Estimates, from a fitted model

BaFeCuSe3 is characterized by an ML-estimated energy gap of 0.55 electronvolts.
Li2S2O7 is characterized by an ML-estimated melting point of 734 K.